Neural-network predictions for real and hypothetical materials.

[ML-DFT-r2SCAN] Ag3Sn–a-Al2O3 interface, with 2 interfacial O atoms per nm² (remark: a learned potential made the glass; this method failed a lab check): effective work function = 4.95 eV
[ML-DFT-r2SCAN] Y3Al–a-Al2O3 interface (remark: a learned potential made the glass): work per unit area to separate the interface without relaxation = 3.65 J m⁻²
[ML-r²SCAN+U] nickel selenate [P2/c, No. 13] (remark: without LO-TO splitting): highest-frequency Γ mode without LO–TO splitting = 806 cm⁻¹
[ML-DFT-r2SCAN] crystalline ZrNbC2 on amorphous HfSiO4 (remark: a learned potential made the glass; this method failed a lab check): effective work function = 4.27 eV
[ML-DFT-r2SCAN] AgLiHfSe3 [Cmcm, No. 63]: electron band mass = 0.64 m_0
[an ML model of a learned potential] non-crystalline La19.8Si13.6Ti3.3O63.4: mass density (ρ) = 4.84 g/cc
[ML-r²SCAN+rVV10] non-crystalline Hf23.4Ti5.1Al3Zr2.4O66.2 (remark: a learned potential made the glass): formation energy E_f = -3.62 eV per atom
[ML-DFT-r2SCAN] YScGaSiNi8(20-21) slab [P63/mmc, No. 194]: surface energy σ = 1.97 J m⁻²
[ML-r²SCAN+rVV10] Al3GdO(001) slab [Cmcm, No. 63]: vacuum work function = 3.79 eV
[ML-HSE06 on a learned potential's paths] uranium disilicide [Pnma, No. 62], V_U migration, path: the easiest: activation barrier for hopping = 1.97 eV
[ML-r²SCAN+rVV10 with HSE06 band edges] monolayer Bi2Te3 on Y(0001) (remark: this method failed a lab check): Ec − EF at the interface = -0.68 eV
[ML-DFT-PBEsol] Zr4PbAl2N2(0001) slab [P-6m2, No. 187]: vacuum work function = 4.50 eV
[ML-r²SCAN with HSE06 band edges] ZnHfN2 [Pna21, No. 33], Hf_i (remark: further charges may be stable): (-/0) defect level above the top of the valence band = 3.25 eV
[ML-r²SCAN+rVV10] Cu(BrO3)2(100) slab [P21/m, No. 11], from the bulk band edges: VBM depth below vacuum = 7.36 eV
[ML-DFT-r2SCAN] Ba14Sr19Al6In6 [P1, No. 1]: bulk resistivity at room temperature = 210 μΩ·cm
[ML-r²SCAN+U] Ni4FeO8 [C2/m, No. 12]: electron band mass = 1.63 m_0